Machine-learning estimates, not calculations

ML-estimated r2SCAN+rVV10 predicts that orthorhombic TiSi (110) with a NaCl-type HoS (100) overlayer has a work of separation per unit area of 1.5 J m⁻².

ML-estimated r2SCAN+rVV10 predicts that rhombohedral Zr3O (10-11) with a tetragonal Pd4Se (110) overlayer has a work of separation per unit area of 4.7 J m⁻².

ML-estimated r2SCAN+rVV10 predicts that rutile-type RuO2 (101) with an orthorhombic PtSi (011) overlayer has a work of separation per unit area of 2.4 J m⁻².

ML-estimated r2SCAN+rVV10 predicts that the interface between Co (0001) and GaPO4 (01−12) (berlinite structure) (remark: this method failed a lab check: a work of adhesion's change between two substrates) has an interface separation energy of 1.4 J m⁻².

ML-estimated r2SCAN+rVV10 predicts that cubic SrSe (100) with a zircon-type ZrSiO4 (110) overlayer has a work of separation per unit area of 0.5 J m⁻².

ML-estimated r2SCAN+rVV10 gives the interface between TiN (001) and SrF2 (111) (fluorite structure) (remark: this method failed a lab check: a work of adhesion's change between two substrates) an interface separation energy of 0.5 J m⁻².

ML-estimated r2SCAN+rVV10 gives Fm-3m Co2MnGe(110) on P-6m2 WC(10-10) a work of separation per unit area of 4.3 J m⁻².

ML-estimated r2SCAN+rVV10 predicts that Be(0001) on HfO2(001) (tetragonal zirconia structure) (remark: this method failed a lab check: a work of adhesion's change between two substrates) has an interface separation energy of 0.9 J m⁻².

ML-estimated r2SCAN+rVV10 predicts that CoAl(110) on ZnO(11−20) (wurtzite structure) (remark: this method failed a lab check: a work of adhesion's change between two substrates) has an interface separation energy of 1.6 J m⁻².

ML-estimated r2SCAN+rVV10 gives V(110) on Bi2O3(010) (bismite structure) (remark: this method failed a lab check: a work of adhesion's change between two substrates) an interface separation energy of 2.2 J m⁻².

ML-estimated r2SCAN+rVV10 gives B2 TbZn (100) with a cubic Ta3Al2C (100) overlayer a work of separation per unit area of 3.6 J m⁻².

ML-estimated r2SCAN+rVV10 predicts that Pbcn W2C(101) on P-6m2 NbN(10-12) has a work of separation per unit area of 5 J m⁻².